# A fitted model's guesses for possibly hypothetical materials (not simulated directly)

- Rb2NaSrBr5 (space group Pc): ML-HSE06 hybrid DFT predicted band gap 5.4 eV
- BaGe2P2 (space group P42mc): ML-HSE06 hybrid DFT predicted band gap 1.2 eV
- Rb2HfI6 (space group Fm-3m): ML-G0W0 with spin-orbit coupling predicted band gap 3.7 eV
- KSmMo2O8 (space group I-4, tetragonal): ML-HSE06 hybrid DFT (remark: 4f levels left out) predicted band gap 4.8 eV
- PtSn2S6 (space group P4_2/mnm, tetragonal): ML-HSE06 hybrid DFT predicted band gap 1.6 eV
- Ti5IrZn4 (space group P4/mmm, tetragonal): ML-HSE06 hybrid DFT predicted band gap 0.0 eV
- BaCd(SO4)2 (space group C2/m, monoclinic): ML-HSE06 hybrid DFT predicted band gap 6.3 eV
- Ba2MgC6O6P6 (space group R-3, rhombohedral): ML-HSE06 hybrid DFT predicted band gap 4.2 eV
- SmCrWO6 (space group P-31c, trigonal): ML-HSE06 hybrid DFT (remark: 4f levels left out) predicted band gap 3.6 eV
- CsAg2TaS4 (space group P-1, triclinic): ML-HSE06 hybrid DFT predicted band gap 3.0 eV
- Na2GdPuO6 (space group R-3, rhombohedral): ML-HSE06 hybrid DFT predicted band gap 3.1 eV
- ordered CuIn0.25Ga2.75As2S2 (space group P-1, triclinic): ML-HSE06 hybrid DFT predicted band gap 1.2 eV
- HGaO2 (space group I-42d, tetragonal): ML-GW (G0W0 from HSE06) predicted band gap 7.2 eV
- Ag2HgGeN3S (space group Cm, monoclinic): ML-HSEsol predicted band gap 0.1 eV
- Y4Bi8Ta3SbO28 (space group Cmm2): ML-HSE06 hybrid DFT predicted band gap 3.5 eV
- Sr2Ga2SiSn2Te9 (space group P-1, triclinic): ML-HSE06 hybrid DFT predicted band gap 1.3 eV
- BaPaBr6 (space group C2/m, monoclinic): ML-HSE06 hybrid DFT predicted band gap 3.2 eV
- Ba3Si6O9N4 (space group P3, trigonal): ML-HSE06 hybrid DFT predicted band gap 6.0 eV
- C4H14MnI2N2O5S (space group P2_1, monoclinic): ML-HSE06 hybrid DFT predicted band gap 4.6 eV
- ordered Hg0.2Cd0.8S (space group R3m, rhombohedral): ML-HSE06 hybrid DFT predicted band gap 1.6 eV
- Sr8AsSb3Se2 (space group C2, monoclinic): ML-HSE06 hybrid DFT predicted band gap 1.8 eV
- TlMg11Se4S8 (space group P1, triclinic): ML-DD-r2SCANH with spin-orbit coupling predicted band gap 1.8 eV
- NaAl2PTe2 (space group P-4m2): ML-HSE06 hybrid DFT predicted band gap 1.7 eV
- Na9SmAl2Se6S2 (space group R3m, rhombohedral): ML-HSE06 hybrid DFT (remark: 4f levels left out) predicted band gap 2.1 eV
- Y2NiInSe5 (space group Cmc2_1, orthorhombic): ML-HSE06 hybrid DFT predicted band gap 0.6 eV
- TaHf4Te8 (space group P63/mmc): ML-HSE06 hybrid DFT predicted band gap 0.0 eV
- SrYGaSe4 (space group P2): ML-HSE06 hybrid DFT predicted band gap 2.3 eV
- Pb2MgWO6 (space group Pnma, orthorhombic): ML-HSE06 hybrid DFT predicted band gap 3.4 eV
- Zr2Be2Te (space group P-6m2): ML-HSE06+D3 predicted band gap 0.0 eV
- In8Al23BiP32 (space group P-42m, tetragonal): ML-HSE06 hybrid DFT predicted band gap 0.9 eV
- RaPtGeO6 (space group P312, trigonal): ML-HSE06 hybrid DFT predicted band gap 0.9 eV
- ZnGa2SiAs4 (space group I-42m, tetragonal): ML-HSE06 hybrid DFT predicted band gap 1.7 eV